Machine-learning estimates, not calculations

surrogate HSE06 predicts that carbon at an oxygen site next to an extra, interstitial sodium atom in monoclinic HfO2 has an energy released by the reaction C_O(+4) + Na_i(+1) → C_O–Na_i(+5) of -0.5 eV.